Neither calculated nor measured, every value below is a machine-learned model's estimate of what the named method would find. Some random noise has been added.

We report the ML-predicted r²SCAN+rVV10 work of separation for the Bi(0001)/β-gallia-structured Ga2O3(100) junction incorporating 2.33 ML of N (remark: this method failed a lab check: a work of adhesion's change between two substrates) as 0.3 J m-2.
What does ML-predicted HSE06 give for the trapping energy (energy released when the neutral cluster binds one more neutral interstitial) of the complex formed when interstitial Mn joins the vacancy-centred Sb2V cluster in elemental silicon? 2.8 eV.
We report the ML-predicted HSE06 total binding energy (fully separated minus clustered, neutral charge states throughout) for a dopant-vacancy complex of composition SiC2V in diamond-cubic germanium as 0.2 eV.
If you need the relaxed work of separation for Cr(110) on PbWO4(101) with Al at a coverage of 1/4 ML between them (remark: this method failed a lab check: a work of adhesion's change between two substrates), ML-predicted r²SCAN+rVV10 gives 1.8 J m-2.
According to ML-predicted HSE06, the Eb (energy released on pairing) for neutral pair from neutral constituents for Be at the Si position paired with the H interstitial (Be_Si–H_i) in zinc-blende SiGe (ordered alloy) equals about 2.1 eV.
With exchange and correlation described by ML-predicted r²SCAN+rVV10, the relaxed work of separation (cost per unit area of detaching the film, with the impurity on the more favourable face) for the Co(0001)/Mo2C(101) boundary decorated with a sheet density of 8.3e14 C atoms per cm² (remark: this method has passed no lab check, and failed one on pairs that react) is about 3.64 J m-2.
According to ML-predicted HSE06, the binding energy (positive if bound) for neutral defects for a pair made of substitutional vanadium and substitutional gold in α-germanium equals about 0.61 eV.
The ML-predicted r2SCAN number for the segregation energy (final minus initial energy as the dopant leaves the semiconductor interior for the best interface site) of As at a site normally held by Si at the interface of Y5Ge3 (Mn5Si3 type) on Si(100) (remark: an idealized interface) is -1.1 eV.
The ML-predicted r2SCAN data give the segregation energy per dopant atom for Zn at an interstitial site at the junction of Sc and Ge(111) (remark: an idealized interface) as -3.76 eV.
Applied to Ag(111)/Ni2Si(210) with H impurities at 1.4e15 cm⁻² between film and substrate (remark: this method has passed no lab check, and failed one on pairs that react), ML-predicted r²SCAN+rVV10 gives the work of separation (relaxed, with the impurity staying on whichever surface gives the lower energy) as about 0.99 J m-2.
The ML-predicted HSE06 number for the complex binding energy (positive means attraction) for neutral pair from neutral constituents of a Co dopant on a Ge site neighboring a vanadium dopant on a Ge site in zinc-blende SiGe (an ordered alloy) is 0.87 eV.
The value we adopt for the ML-predicted HSE06 total association energy (energy released when the vacancy and all dopants come together, all species neutral) of a monovacancy with two As and two Ge substituted in its first shell in diamond cubic Si (Fd$\bar{3}$m, no. 227) is about 4.7 eV.
The ML-predicted r2SCAN prediction for the interfacial work of separation of a film of Mo(110) on rock salt-structured TaN(001) with Cl at 10.4 atoms per nm² at the interface (remark: not checked against measurements) is 1.00 J m-2.
ML-predicted HSE06 puts the binding energy (neutral defects, energy cost of separating the pair) for a defect pair of an As substitutional on O and an O interstitial in rutile titania (P4_2/mnm) at 2.93 eV.
